Surrogate-model predictions

[ML-estimated r2SCAN+rVV10] Fe (110)–HfN (001) interface (remark: this method has passed no lab check, and failed one on pairs that react): work of separation = 3.1 J/m²
[ML-estimated r2SCAN+rVV10] W₅Si₃ (100)/In (001) stack: work of separation = 2 J/m²
[ML-estimated r2SCAN+rVV10] IrO₂ (110)/monoclinic MoO₂ (010) stack: work of separation = 2.1 J/m²
[ML-estimated r2SCAN+rVV10] Sr (0001)/Ti₅Al₂C₃ (0001) stack: work of separation = 1.8 J/m²
[ML-estimated r2SCAN+rVV10] CuAu (101)–ZrC (001) interface (remark: this method has passed no lab check, and failed one on pairs that react): work of separation = 2.1 J/m²
[ML-estimated r2SCAN+rVV10] cubic ZnS (110)/SrTa₂O₆ (100) stack: work of separation = 1 J/m²
[ML-estimated r2SCAN+rVV10] P63/mmc Ti2AlN(10-10) on Im-3m Fe(100): work of separation = 2.9 J/m²
[ML-estimated r2SCAN+rVV10] P-6m2 TaN(10-10) on Pm-3m TaIr3(111): work of separation = 2.6 J/m²
[ML-estimated r2SCAN+rVV10] C2/m CoGe(100) on Pnma SrCaSi(100) (remark: this method failed a lab check: work of separation): work of separation = 1.7 J/m²
[ML-estimated r2SCAN+rVV10] P-3m1 La2O2Se(01-11) on P-1 HfZrO4(101) [baddeleyite (-101)]: work of separation = 1.5 J/m²
[ML-estimated r2SCAN+rVV10] P63/mmc Mg(0001) on Fd-3m SrPd2(111): work of separation = 1.6 J/m²
[ML-estimated r2SCAN+rVV10] La (001)–B-terminated Mo₂B (001) interface (remark: this method has passed no lab check, and failed one on pairs that react): work of separation = 2.9 J/m²
[ML-estimated r2SCAN+rVV10] Y₂C (0001)/TiB₂ (101̄1) stack: work of separation = 2.8 J/m²
[ML-estimated r2SCAN+rVV10] Fm-3m Ir2P(100) on Fm-3m Ca(100): work of separation = 3.2 J/m²
[ML-estimated r2SCAN+rVV10] V₃B₂ (110)/Ta₂AlC (0001) stack: work of separation = 6 J/m²
[ML-estimated r2SCAN+rVV10] Ag (100)/GeS (100) stack (remark: this method failed a lab check: work of separation): work of separation = 1 J/m²
[ML-estimated r2SCAN+rVV10] HgCdO₂ (100)/Sr₂PdO₃ (001) stack: work of separation = 0.9 J/m²
[ML-estimated r2SCAN+rVV10] Pm-3m HoTl(110) on R-3m CsICl2(10-11) (remark: this method failed a lab check: work of separation): work of separation = 2.1 J/m²
[ML-estimated r2SCAN+rVV10] NiB (010)/BaSnO₃ (100) stack (remark: this method failed a lab check: work of separation): work of separation = 2 J/m²
[ML-estimated r2SCAN+rVV10] NdCd (100)/Pt₂Ge (101̄0) stack: work of separation = 4 J/m²
[ML-estimated r2SCAN+rVV10] Fe (100)/ThTe (110) stack: work of separation = 2.9 J/m²
[ML-estimated r2SCAN+rVV10] Fe₂B (001)/BaPd (010) stack: work of separation = 1.4 J/m²
[ML-estimated r2SCAN+rVV10] ScSi (001)/NiAl (110) stack: work of separation = 2.5 J/m²
[ML-estimated r2SCAN+rVV10] Hf₂S (101̄0)/Sn (101) stack: work of separation = 1.9 J/m²